{"formula": "In0.25Ga0.75As/InAs on In0.125Al0.875Sb(001)", "xc": "ML-HSE06 + spin-orbit coupling", "remark": "this method failed a lab check", "electron barrier from the first layer into the second [eV]": -0.03}
{"formula": "interface of AlSb₀.₁₈₇₅As₀.₈₁₂₅ with Al₀.₂₅In₀.₇₅P (substrate: Si(110))", "xc": "ML-HSE06 + spin-orbit coupling", "remark": "this method failed a lab check", "electron barrier from the first layer into the second [eV]": 0.22}
{"formula": "Al0.75Ga0.25As0.25Sb0.75/In0.5625Ga0.4375As0.9375Sb0.0625 on InP(110)", "xc": "ML-HSE06 + spin-orbit coupling", "remark": "this method failed a lab check", "electron barrier from the first layer into the second [eV]": -0.83}
{"formula": "interface of Al₀.₇₅In₀.₂₅N with Ga₀.₈₁₂₅In₀.₁₈₇₅N (substrate: AlN(0001))", "xc": "ML-HSE06 + spin-orbit coupling", "remark": "this method failed a lab check", "electron barrier from the first layer into the second [eV]": -0.54}
{"formula": "interface of In₀.₃₇₅Ga₀.₆₂₅As₀.₇₅P₀.₂₅ with GaP₀.₃₇₅As₀.₆₂₅ (substrate: GaAs₀.₂₅P₀.₇₅(110))", "xc": "ML-HSE06 + spin-orbit coupling", "remark": "this method failed a lab check", "electron barrier from the first layer into the second [eV]": 0.45}
{"formula": "interface of AlP with In₀.₁₂₅Al₀.₃₇₅Ga₀.₅As₀.₈₁₂₅P₀.₁₈₇₅ (substrate: GaAs(001))", "xc": "ML-HSE06 + spin-orbit coupling", "remark": "this method failed a lab check", "electron barrier from the first layer into the second [eV]": 0.64}
{"formula": "interface of In₀.₅Al₀.₁₂₅Ga₀.₃₇₅As with AlAs (substrate: AlSb(001))", "xc": "ML-HSE06 + spin-orbit coupling", "remark": "this method failed a lab check", "electron barrier from the first layer into the second [eV]": 0.59}
{"formula": "Si0.28125Ge0.71875/In0.5625Ga0.4375P on In0.49Ga0.51As(110)", "xc": "ML-HSE06 + spin-orbit coupling", "remark": "this method failed a lab check", "electron barrier from the first layer into the second [eV]": 0.26}
{"formula": "GaAs0.375Sb0.625/In0.25Al0.75As on AlAs0.25Sb0.75(001)", "xc": "ML-HSE06 + spin-orbit coupling", "remark": "this method failed a lab check", "electron barrier from the first layer into the second [eV]": 0.35}
{"formula": "In0.25Ga0.75As/Hg0.1875Zn0.4375Mg0.375S0.0625Se0.5Te0.4375 on InP(001)", "xc": "ML-HSE06 + spin-orbit coupling", "remark": "this method failed a lab check", "electron barrier from the first layer into the second [eV]": 0.52}
{"formula": "interface of GaSb with Al₀.₅In₀.₅As (substrate: GaAs(001))", "xc": "ML-HSE06 + spin-orbit coupling", "remark": "this method failed a lab check", "electron barrier from the first layer into the second [eV]": -0.07}
{"formula": "interface of Zn₀.₆₈₇₅Mg₀.₃₁₂₅O with Ga₀.₈₇₅In₀.₁₂₅N (substrate: Cd₀.₂₅Zn₀.₇₅O(10−10))", "xc": "ML-HSE06 + spin-orbit coupling", "remark": "this method failed a lab check", "electron barrier from the first layer into the second [eV]": -0.40}
{"formula": "In0.0625Ga0.9375As0.5625Sb0.4375/In0.25Ga0.75As0.0625P0.9375 on InP(001)", "xc": "ML-HSE06 + spin-orbit coupling", "remark": "this method failed a lab check", "electron barrier from the first layer into the second [eV]": 0.13}
{"formula": "interface of Ga₀.₅₆₂₅In₀.₄₃₇₅As with GaAs (substrate: In₀.₅Al₀.₅As(001))", "xc": "ML-HSE06 + spin-orbit coupling", "remark": "this method failed a lab check", "electron barrier from the first layer into the second [eV]": 0.22}
{"formula": "interface of ZnO with Ga₀.₈₁₂₅In₀.₁₈₇₅N (substrate: Al₀.₅Ga₀.₅N(0001))", "xc": "ML-HSE06 + spin-orbit coupling", "remark": "this method failed a lab check", "electron barrier from the first layer into the second [eV]": -0.19}
{"formula": "interface of GaSb with In₀.₆₂₅Al₀.₃₇₅As₀.₈₇₅Sb₀.₁₂₅ (substrate: In₀.₃₇₅Ga₀.₆₂₅As(001))", "xc": "ML-HSE06 + spin-orbit coupling", "remark": "this method failed a lab check", "electron barrier from the first layer into the second [eV]": -0.50}
{"formula": "interface of Ga₀.₁₂₅In₀.₈₇₅As with Al₀.₆₂₅Ga₀.₃₇₅As₀.₅₆₂₅Sb₀.₄₃₇₅ (substrate: GaAs₀.₃₇₅Sb₀.₆₂₅(001))", "xc": "ML-HSE06 + spin-orbit coupling", "remark": "this method failed a lab check", "electron barrier from the first layer into the second [eV]": 1.13}
{"formula": "interface of Ge with Al₀.₅Ga₀.₅As₀.₇₅P₀.₂₅ (substrate: Ge₀.₉₆₈₇₅Sn₀.₀₃₁₂₅(001))", "xc": "ML-HSE06 + spin-orbit coupling", "remark": "this method failed a lab check", "electron barrier from the first layer into the second [eV]": 0.14}
{"formula": "interface of In₀.₅Al₀.₃₁₂₅Ga₀.₁₈₇₅P with In₀.₆₈₇₅Ga₀.₃₁₂₅As₀.₅P₀.₅ (substrate: GaAs(001))", "xc": "ML-HSE06 + spin-orbit coupling", "remark": "this method failed a lab check", "electron barrier from the first layer into the second [eV]": -0.53}
{"formula": "GaAs0.8125P0.1875/Al0.0625Ga0.9375As0.6875P0.125Sb0.1875 on GaAs(110)", "xc": "ML-HSE06 + spin-orbit coupling", "remark": "this method failed a lab check", "electron barrier from the first layer into the second [eV]": 0.08}
{"formula": "GaAs0.5625Sb0.4375/In0.9375Al0.0625P on GaAs(001)", "xc": "ML-HSE06 + spin-orbit coupling", "remark": "this method failed a lab check", "electron barrier from the first layer into the second [eV]": -0.21}
{"formula": "Zn0.875Mg0.125S0.0625Te0.9375/Cd0.5625Mg0.4375Te on MgTe(110)", "xc": "ML-HSE06 + spin-orbit coupling", "remark": "this method failed a lab check", "electron barrier from the first layer into the second [eV]": 0.25}
{"formula": "In0.125Al0.125Ga0.75As/Si0.625Ge0.375 on Ge(001)", "xc": "ML-HSE06 + spin-orbit coupling", "remark": "this method failed a lab check", "electron barrier from the first layer into the second [eV]": -0.35}
{"formula": "interface of Ga₀.₈₁₂₅In₀.₁₈₇₅P with Al₀.₃₁₂₅Ga₀.₆₈₇₅As₀.₂₅Sb₀.₇₅ (substrate: GaP₀.₆₂₅Sb₀.₃₇₅(001))", "xc": "ML-HSE06 + spin-orbit coupling", "remark": "this method failed a lab check", "electron barrier from the first layer into the second [eV]": 0.12}